Learned estimates of DFT results for possibly hypothetical materials (not calculations).

| compound | symmetry | theory | result |
|---|---|---|---|
| Y2RuCuC | No. 123 | ML-r2SCAN | highest plasma frequency 5.55 eV |
| LaSm7As2Ir3Rh3 | No. 6 | ML-r2SCAN | plasmonic quality −ε1/ε2 at 633 nm 0.00 |
| Na2Ca2GaBN4 | No. 119 | ML-r2SCAN | hole mass (in the ab plane) 1.38 m_e |
| InF2 | No. 140 | ML-r2SCAN | electron mass (in the ab plane) 0.63 m_e |
| Hf2RhTa3 | No. 166 | ML-r2SCAN | hydrostatic bulk modulus 190 GPa |
| In2Pd3Te6 | No. 187 | ML-r²SCAN+rVV10 | unscreened plasma energy of free electrons 3.08 eV |
| TaNb2CrP6O24 | No. 2 | ML-r²SCAN+U and HSE06 | ionic permittivity 6.0 |
| Ni14Sb3P6Pt7 | No. 160 | ML-r2SCAN | lowest plasma frequency 1.89 eV |